Within ML-r²SCAN + spin-orbit coupling, Fr3TlCe2S6 [C2/m] is found to have a r2SCAN band gap with spin-orbit coupling of 0.54 eV.
C12H11Br2HgTaO3 [P-1] was studied in ML-HSE06, where its predicted Eg (direct) equals 3.33 eV.